Compound, Space group, Case, Functional, Remark, Result
BaCuTe2O6, C2/c, temperature: 300 K, ML-DFT-r2SCAN, -, isotopically pure lattice thermal conductivity 1.66 W/(m K)
Ga3Mg7, P63mc, -, ML-DFT-r2SCAN, -, formation energy -0.10 eV/atom
Ta9Al10As7Se9, P-6m2, (11-20) surface, ML-r2SCAN+rVV10, -, work function 4.45 eV
Mg2Mn14Si15W3, C2/m, -, ML-DFT-r2SCAN, -, shear modulus 109 GPa
Ag3CaGe, P4/nmm, "Ag_Ge + Ge_Ag antisite pair, charge: 0", ML-DFT-r2SCAN, -, energy to exchange two nearby atoms 0.40 eV
PtSrF6, P-31c, -, ML-DFT-r2SCAN, -, shear modulus 10.7 GPa
amorphous As27Sb22S39Se12, -, -, ML-DFT-HSE06, a learned potential made the glass, estimated gap without tail states 2.18 eV
Al7Cu24Ge(010) surface, Imm2, -, ML-DFT-r2SCAN, -, work function 4.73 eV